Output of a DFT surrogate for possibly hypothetical materials.

Compound, Space group, Case, Theory, Tensile surface stress averaged over directions [N/m]
Sc3Ni4Sn4, "Immm, #71", (010) facet, ML-r2SCAN, 1.28
CoCa4, "I4/mmm, #139", (001) facet, ML-r2SCAN, 0.33
Ti3InGaRu4Au3, "P-3m1, #164", (20-21) facet, ML-r2SCAN, 2.48
MgZr(SO4)3, "R3c, #161", (11-20) facet, ML-r2SCAN, 0.52
Cr8Ga6Co9Ge9, "Imm2, #44", (130) facet, ML-r2SCAN, 1.54
Sr10Si2Ge3C10, P1, (01-1) surface, ML-r2SCAN, 0.38
La4RhSe2S, "P2/m, #10", (001) facet, ML-r2SCAN+rVV10, 0.10
Sc3Fe2Ge7, Cmmm, (151) surface, ML-r2SCAN, 1.28
Ni8Pt6Al, "P-1, #2", (001) facet, ML-r2SCAN, 1.93
W2Zn3Si, "Fmmm, #69", (111) facet, ML-r2SCAN, 2.71
ScMgSi, "I4/mmm, #139", (001) facet, ML-r2SCAN, 1.10
PdMg2Tl, "Fm-3m, #225", (100) facet, ML-r2SCAN, 1.28